{"formula": "amorphous SiO2/HfO2 with an oxide layer of 75% Cs and 25% Ti", "xc": "ML-r2SCAN", "remark": "a learned potential made the glass; this method failed a lab check; the HfO2 is largely crystalline", "Vt shift [V]": -1.722}
{"formula": "(Lu,U)Ox-inserted amorphous SiO2/HfO2 (inserted cations: 75% Lu, 25% U)", "xc": "ML-r2SCAN", "remark": "a learned potential made the glass; this method failed a lab check; the HfO2 is largely crystalline", "Vt shift [V]": -0.138}
{"formula": "(Al,Sn)Ox-inserted amorphous SiO2/HfO2 (inserted cations: 75% Al, 25% Sn)", "xc": "ML-r2SCAN", "remark": "a learned potential made the glass; this method failed a lab check; the HfO2 is largely crystalline", "Vt shift [V]": 0.088}
{"formula": "(Ti,Ca)Ox-inserted amorphous SiO2/HfO2 (inserted cations: 75% Ti, 25% Ca)", "xc": "ML-r2SCAN", "remark": "a learned potential made the glass; this method failed a lab check; the HfO2 is largely crystalline", "Vt shift [V]": -0.266}
{"formula": "amorphous SiO2/HfO2 with an oxide layer of 50% Sr and 50% U", "xc": "ML-r2SCAN", "remark": "a learned potential made the glass; this method failed a lab check; the HfO2 is largely crystalline", "Vt shift [V]": -0.481}
{"formula": "(B,Mo)Ox-inserted amorphous SiO2/HfO2 (inserted cations: 75% B, 25% Mo)", "xc": "ML-r2SCAN", "remark": "a learned potential made the glass; this method failed a lab check; the HfO2 is largely crystalline", "Vt shift [V]": -0.197}
{"formula": "a-SiO2/a-HfO2 (Y oxide layer, 3.6×10¹⁴ cations cm⁻²)", "xc": "ML-r2SCAN", "remark": "a learned potential made the glass; this method failed a lab check; the HfO2 is largely crystalline", "Vt shift [V]": -0.389}
{"formula": "(Nd,Cs)Ox-inserted amorphous SiO2/HfO2 (inserted cations: 75% Nd, 25% Cs)", "xc": "ML-r2SCAN", "remark": "a learned potential made the glass; this method failed a lab check; the HfO2 is largely crystalline", "Vt shift [V]": -0.897}
{"formula": "(W,Ti)Ox-inserted amorphous SiO2/HfO2 (inserted cations: 75% W, 25% Ti)", "xc": "ML-r2SCAN", "remark": "a learned potential made the glass; this method failed a lab check; the HfO2 is largely crystalline", "Vt shift [V]": -0.191}
{"formula": "amorphous SiO2/HfO2 with an oxide layer of 50% Ba and 50% Pm", "xc": "ML-r2SCAN", "remark": "a learned potential made the glass; this method failed a lab check; the HfO2 is largely crystalline", "Vt shift [V]": -1.023}
{"formula": "amorphous SiO2/HfO2 with an oxide layer of Ce, at 3.6×10¹⁴ cations/cm²", "xc": "ML-r2SCAN", "remark": "a learned potential made the glass; this method failed a lab check; the HfO2 is largely crystalline", "Vt shift [V]": -0.486}
{"formula": "(Ga,In)Ox-inserted amorphous SiO2/HfO2 at a cation dose of 10.9×10¹⁴ cm⁻² (50% Ga, 50% In)", "xc": "ML-r2SCAN", "remark": "a learned potential made the glass; this method failed a lab check; the HfO2 is largely crystalline", "Vt shift [V]": -0.037}
{"formula": "(Ac,Al)Ox-inserted amorphous SiO2/HfO2 (inserted cations: 75% Ac, 25% Al)", "xc": "ML-r2SCAN", "remark": "a learned potential made the glass; this method failed a lab check; the HfO2 is largely crystalline", "Vt shift [V]": -0.480}
{"formula": "(B,Be)Ox-inserted amorphous SiO2/HfO2 (inserted cations: 75% B, 25% Be)", "xc": "ML-r2SCAN", "remark": "a learned potential made the glass; this method failed a lab check; the HfO2 is largely crystalline", "Vt shift [V]": -0.054}
{"formula": "amorphous SiO2/HfO2 with an oxide layer of 50% Be and 50% P", "xc": "ML-r2SCAN", "remark": "a learned potential made the glass; this method failed a lab check; the HfO2 is largely crystalline", "Vt shift [V]": -0.133}
{"formula": "(Ga,Be)Ox-inserted amorphous SiO2/HfO2 (inserted cations: 75% Ga, 25% Be)", "xc": "ML-r2SCAN", "remark": "a learned potential made the glass; this method failed a lab check; the HfO2 is largely crystalline", "Vt shift [V]": 0.131}